A fitted model's guesses for possibly hypothetical materials (not calculations)

Compound	Method	Remark	Result
hexagonal Co (101̄1) on top of hexagonal Nb₂GaC (0001)	ML-r2SCAN+rVV10	this method failed a lab check	work per unit area to separate the interface into two free surfaces 5.10 J/m^2
P63mc MoN(10-10) on Pnnm RuP2(001)	ML-r2SCAN+rVV10 with HSE06 band edges	this method failed a lab check	n-SBH 0.44 eV